* V2Mn4Ga3C3 (C2/c): ML-r2SCAN plasma frequency 1.97 eV
* LaTe2 (P21/c), neutral La vacancy, La-rich: ML-r2SCAN formation energy 5.67 eV
* orthorhombic BaCO3(001)/tetragonal CaZnF4(101) stack: ML-r2SCAN+rVV10 (remark: this method failed a lab check) work of separation 1.04 J/m²
* BaSrYBiO6 (F-43m): ML-r2SCAN (remark: without LO-TO splitting) highest zone-center phonon 725 cm-1